Machine-learning estimates, not calculations

According to ML-HSE06, one N atom in an interstitial position and an interstitial F atom on neighbouring sites in 4H-SiC (remark: shallow levels aren't counted) has a transition level below conduction band (+1/0) of 2.22 eV.